We used a machine-learned model to estimate what the named method would give for every value below; these are not calculations or measurements. Some random noise has been added.

As for the nearest-neighbour configuration of sulfur at a site normally held by Mo and substitutional hydrogen on the Mo site in 1L-MoTe2, the complex binding energy (sum of the two neutral formation energies minus that of the neutral pair) with surrogate HSE06 comes out at about 1.44 eV.
Entry for Mo in an interstitial position next to an O-site vacancy in tetragonal SrTiO₃ (I4/mcm): surrogate HSE06 association energy (> 0 is attractive) for neutral pair from neutral constituents = about 1.5 eV.
In the surrogate HSE06 description of Ti on In's site next to interstitial Cu in CuAu-I ordered InGaAs2 (P-4m2, an ordered alloy), the pair binding energy (energy released on pairing) for neutral defects is 0.18 eV.
Surrogate HSE06 binding energy (positive if they attract) (between neutral defects) for a Mn–Bi defect pair ($\mathrm{Mn_{Si}}$–$\mathrm{Bi_{N}}$) in β-trisilicon tetranitride (P6$_3$/m): about 2.4 eV.
Note that the surrogate HSE06 binding energy (positive if they attract) (between neutral defects) for Mo on Ce's site next to interstitial Na in ceria (CeO2) (Fm-3m) is 1.2 eV.
Here the complex binding energy for neutral defects (isolated defects minus complex) for P on O's site next to Zr on Be's site in wurtzite BeO (P63mc) is given by surrogate HSE06 as about 5.1 eV.
Here the pairing energy (neutral defects, energy cost of separating the pair) for the B(i)–Mn(i) complex in zircon (ZrSiO4) is given by surrogate HSE06 as 0.99 eV.
Within surrogate HSE06, the complex binding energy (neutral pair from neutral constituents, > 0 is attractive) for H at an interstitial site paired with Al at an interstitial site in hexagonal La2O3 comes to 1.8 eV.
Based on surrogate HSE06, the binding energy (neutral pair from neutral constituents, > 0 is attractive) for the (Pd(Si)–Mnᵢ) defect complex in zircon-type ZrSiO₄ is estimated at about 6.6 eV.
For interstitial Ni next to interstitial Ti in zinc-blende GaAs (F-43m), we find the surrogate HSE06 binding energy (neutral pair from neutral constituents, isolated defects minus complex) to be 0.81 eV.
